Estimates, from a fitted model

# ML-estimated conduction-band effective mass [m₀]; ML-estimated incompressibility [GPa]; ML-estimated Young's modulus [GPa]; ML-estimated bandgap [eV]; ML-estimated shear modulus μ [GPa]
CsHgSb (P63/mmc) 0.070 20.5 32.0 0.50 12.5
GaIn5S8 (Fd-3m) 0.205 69 60 1.8 22.5
Rb3BSb2 0.62 13.6 16.4 1.7 6.4
InNa4BrCl6 0.58 19.0 22.8 4.6 9.0
In5KO8 0.239 142 137 3.2 51
SbSnBr 0.274 26.8 33.3 1.2 13.1
Sr0.96Pr0.04SnO3 0.376 164 209 4.4 84
SbSeF 0.443 27.2 33.3 2.0 13.6
BeGeAs2 0.352 78 128 1.4 55
MgGdAsS 0.429 65 97 1.9 40.6
FeBr 2.76 22.1 30.6 2.6 11.3
InAs0.71Sb0.29 0.0187 56 65 0.18 26.6
CuIn5S7.85O0.15 0.180 69 66 1.3 25.1
LiCaSb 0.412 38.6 69 1.4 30.5
Sr0.93B0.07GeO3 0.462 106 131 4.7 52
Eu3Ga2PAs3 0.244 54 82 0.63 33.7
Se2.9S0.1I1.29 0.65 13.5 18.3 1.7 7.1
CBr3.9Cl0.1 1.39 8.0 11.4 3.7 4.47
ZnAlInO4 0.301 180 202 4.0 75
CrZn2YO5 1.01 167 189 2.9 73
F8Ni3Rb2 4.21 70 87 5.1 34.8
Sm3Yb2I9Cl6 8.8 19.4 25.0 2.6 9.5
magnesium germanium arsenide (MgGeAs2) 0.096 63 71 1.5 27.4
Al0.8Ga0.2N 0.334 204 304 5.3 124
LaTeBr 0.65 44.3 57 1.9 22.2
HgSrNaPO5 0.54 75 84 3.8 32.8
BeKSb (No. 194) 0.440 31.7 58 1.4 24.1
Ba0.1Ca1.35Rh1.1Sn0.45O4 1.20 164 178 1.8 70
cesium tetrabromogallate (CsGaBr4) 0.51 10.2 13.3 4.7 5.2
thallium tin trichloride (TlSnCl3) 0.66 19.6 21.6 3.4 8.5